Machine-learning estimates, not calculations

Crystal, Method, Remark, Result
Cmc21 Ag5SbS4(110) on I-42d SiO2(101), estimated r2SCAN+rVV10, -, work of interfacial separation 1.6 J/m²
K2HgO2(110) with a Li(110) overlayer, estimated r2SCAN+rVV10, this method failed a lab check: work of separation, work of interfacial separation 2.24 J/m²
V(110) on rock salt-structured NbC(110), estimated r2SCAN+rVV10, "this method has passed no lab check, and failed one on pairs that react", work of separation (WoS) 5.3 J/m²
CrB(010) with a V(111) overlayer, estimated r2SCAN+rVV10, -, work of interfacial separation 5.59 J/m²
AlAs(111)B with a GaAs(111)A overlayer, estimated r2SCAN+rVV10, -, work of interfacial separation 2.57 J/m²
Sn2S3(001) with a ZrS(001) overlayer, estimated r2SCAN+rVV10, this method failed a lab check: work of separation, work of interfacial separation 0.68 J/m²
Hf(0001) with a tetragonal MoO2(100) overlayer, estimated r2SCAN+rVV10, -, work of interfacial separation 4.22 J/m²
CuZn(110) on FeB-structured TiSi(001), estimated r2SCAN+rVV10, "this method has passed no lab check, and failed one on pairs that react", work of separation (WoS) 2.74 J/m²
Pb(111) on ruthenium diboride-structured RuB2(210), estimated r2SCAN+rVV10, "this method has passed no lab check, and failed one on pairs that react", work of separation (WoS) 1.59 J/m²
Si(100) with a Ga2AsP(112) [zincblende (110)] overlayer, estimated r2SCAN+rVV10, -, work of interfacial separation 1.7 J/m²
La(001) on rhombohedral trifluoride-structured AlF3(10−10), estimated r2SCAN+rVV10, this method failed a lab check: a work of adhesion's change between two substrates, work of separation (WoS) 1.35 J/m²
NbAs2(001) with a TiSi2(021) (Cmcm) overlayer, estimated r2SCAN+rVV10, -, work of interfacial separation 2.61 J/m²
ZnTe(110) with a HfS3(001) overlayer, estimated r2SCAN+rVV10, -, work of interfacial separation 0.21 J/m²
CrB(111) with a tetragonal MoO2(001) overlayer, estimated r2SCAN+rVV10, -, work of interfacial separation 2.31 J/m²
RbLaO2(10-14) with a NbGa3(001) overlayer, estimated r2SCAN+rVV10, this method failed a lab check: work of separation, work of interfacial separation 0.92 J/m²
As2Te3(100) with a tetragonal PbTiO3(100) overlayer, estimated r2SCAN+rVV10, -, work of interfacial separation 0.27 J/m²
Fm-3m Pt(100) on I4/mmm TiAl3(001), estimated r2SCAN+rVV10, -, work of interfacial separation 6.45 J/m²
LiC(101) with a RbN3(101) overlayer, estimated r2SCAN+rVV10, -, work of interfacial separation 0.4 J/m²
Rb2Se(110) with a CoGa(110) overlayer, estimated r2SCAN+rVV10, this method failed a lab check: work of separation, work of interfacial separation 0.63 J/m²
K2SnCl6(110) with a Mo5Ge3(110) overlayer, estimated r2SCAN+rVV10, this method failed a lab check: work of separation, work of interfacial separation 1.45 J/m²
FePd(001) with a Cu(110) overlayer, estimated r2SCAN+rVV10, -, work of interfacial separation 3.54 J/m²
cubic GeTe(110) with a Ta3B2(100) overlayer, estimated r2SCAN+rVV10, this method failed a lab check: work of separation, work of interfacial separation 2.79 J/m²
La2Zr2O7(110) with an Y2C(10-14) overlayer, estimated r2SCAN+rVV10, this method failed a lab check: work of separation, work of interfacial separation 1.42 J/m²
NaInSe2(10-11) with a Rb2PtS2(011) overlayer, estimated r2SCAN+rVV10, -, work of interfacial separation 0.49 J/m²